Rh2CuF8(100) surface in P21/c, no. 14, from the bulk band edges / ML-HSE / E_vac − E_VBM: 9.08 eV
Os2Ca4O9(001) surface in P21/c, no. 14, from the bulk band edges / ML-r²SCAN / E_vac − E_VBM: 3.75 eV
SnRb2Cl6(111) surface in Fm-3m, no. 225, from the bulk band edges / ML-HSE / E_vac − E_VBM: 7.74 eV
Hf2Dy2O7(111) surface in C2/m, no. 12, from the bulk band edges / ML-HSE (remark: 4f levels left out) / E_vac − E_VBM: 7.07 eV
ScN(210) surface in Fm-3m, no. 225, from the bulk band edges / ML-HSE / E_vac − E_VBM: 3.91 eV
La2MgZnSe5 in Cmc21, (130) surface, from the bulk band edges / ML-HSE / E_vac − E_VBM: 5.42 eV
SrTiF4 in I4/mcm, (100) surface, from the bulk band edges / ML-r²SCAN / E_vac − E_VBM: 3.80 eV
ZnLa2S4(110) surface in Pnma, no. 62, from the bulk band edges / ML-r²SCAN / E_vac − E_VBM: 6.29 eV
Am4Hf3O12 in P-1, (10-1) surface, from the bulk band edges / ML-r²SCAN / E_vac − E_VBM: 3.97 eV
InGaTeS2 in Cmc21, (001) surface, from the bulk band edges / ML-r²SCAN / E_vac − E_VBM: 6.11 eV
SrMgSe2(112) surface in P-4m2, no. 115, from the bulk band edges / ML-HSE / E_vac − E_VBM: 5.58 eV
CuScS2(001) surface in Pnma, no. 62, from the bulk band edges / ML-HSE / E_vac − E_VBM: 6.16 eV
ordered Mg0.2Cd0.8S(110) surface in I-4, no. 82, from the bulk band edges / ML-r2SCAN+rVV10 / E_vac − E_VBM: 6.47 eV
Cs4K3RbBi8 in P21/c, (10-1) surface, from the bulk band edges / ML-r2SCAN+rVV10 / E_vac − E_VBM: 2.47 eV
KGaSe2O6(011) surface in Pnma, no. 62, from the bulk band edges / ML-r²SCAN / E_vac − E_VBM: 6.44 eV
CaAu2O(BO3)2 in R-3c, (01-18) surface, from the bulk band edges / ML-r²SCAN / E_vac − E_VBM: 7.16 eV
FeAs4(011) surface in P21/c, no. 14, from the bulk band edges / ML-HSE / E_vac − E_VBM: 5.15 eV
SiOS(201) surface in P213, no. 198, from the bulk band edges / ML-HSE / E_vac − E_VBM: 8.21 eV
Sr6AsP2N in P21/c, (100) surface, from the bulk band edges / ML-r²SCAN / E_vac − E_VBM: 2.55 eV
chalcocyanite (CuSO4), (001) surface, from the bulk band edges / ML-HSE / E_vac − E_VBM: 9.24 eV
AgNaO2(20-1) surface in C2/m, no. 12, from the bulk band edges / ML-r²SCAN / E_vac − E_VBM: 5.27 eV
ScAlO4 in Cmmm, (331) surface, from the bulk band edges / ML-r²SCAN / E_vac − E_VBM: 6.53 eV
Sn3La2N6(10-1) surface in C2/m, no. 12, from the bulk band edges / ML-HSE / E_vac − E_VBM: 4.64 eV
Rb2S2(11-21) surface in P-62m, no. 189, from the bulk band edges / ML-r2SCAN+rVV10 / E_vac − E_VBM: 3.34 eV
TaTiCrO6(2-1-12) surface in P-31c, no. 163, from the bulk band edges / ML-r²SCAN / E_vac − E_VBM: 6.87 eV
Zn2GeF6(0001) surface in P-31m, no. 162, from the bulk band edges / ML-HSE / E_vac − E_VBM: 7.24 eV
MgCuBiS3(001) surface in P21/m, no. 11, from the bulk band edges / ML-HSE / E_vac − E_VBM: 5.49 eV
CrScBa3S6(10-11) surface in R-3c, no. 167, from the bulk band edges / ML-r2SCAN+U / E_vac − E_VBM: 4.90 eV
C4H7CdIN2OS2(10-2) surface in P21/c, no. 14, from the bulk band edges / ML-r²SCAN / E_vac − E_VBM: 6.20 eV
Mg2P2O7 in C2/m, (111) surface, from the bulk band edges / ML-r²SCAN / E_vac − E_VBM: 7.96 eV
CsBrO3(10-14) surface in R3m, no. 160, from the bulk band edges / ML-HSE / E_vac − E_VBM: 7.32 eV
AlFeO3(121) surface in Pnma, no. 62, from the bulk band edges / ML-r2SCAN+U / E_vac − E_VBM: 7.61 eV